At the ML-r²SCAN level, V2Ni2O7 (No. 2) shows a widest phonon gap of 80 cm-1.